Machine-learned estimates follow: all values approximate what the named method would give, and none is a calculation or measurement. Some random noise has been added.

Checked the ML-HSE06 neutral binding energy (referenced to the two isolated neutral defects, positive if pairing is favoured) for the first-neighbour pair formed by a single Sr atom replacing Si and substitutional Mg on the Ge site in SiGe, ordered as zinc blende (the real alloy is random) and got about 2.3 eV.
For the minimum segregation energy (interface minus semiconductor interior, at the most favourable site) of In on the Si sublattice at the interface of Si(001) with an overlayer of ScCu (remark: an idealized interface), ML-r2SCAN yields -1.39 eV.
Within the ML-r2SCAN approximation, the solute segregation energy (energy with the dopant at its preferred interface site less that with it in the semiconductor) for the Be-on-Si substitution at the Ni3Sb (relaxed from COD 1537947)/Si(001) interface (remark: an idealized interface) takes the value -1.64 eV.
Here the pair stabilization energy (energy saved by combining two neutral defects into a neutral complex) for a single In atom replacing Hf in the first coordination shell of substitutional Fe on the Hf site in HfZrO4 is given by ML-HSE06 as 0.67 eV.
Method: ML-r2SCAN; property: segregation energy (best interface site versus semiconductor bulk, negative values favour pile-up); structure: an interface between TiB (relaxed from COD 9008946) and Si(110) containing substitutional Se on the Si site (remark: an idealized interface); value: -2.4 eV.
Turning to interstitial Ta at the plane of contact between VGe2 and SiGe(110) (remark: an idealized interface), the ML-r2SCAN segregation energy per dopant atom amounts to about -2.3 eV.
The ML-HSE06 prediction for the pair binding energy (neutral charge states, negative if unbound) of Ge containing interstitial S and a substitutional F atom as nearest neighbours is 3.0 eV.
Using ML-HSE06, we find that the defect-pair binding energy for a single S interstitial next to an interstitial O atom in SiGe, ordered as zinc blende (the real alloy is random) (remark: all defects neutral) is 0.86 eV.
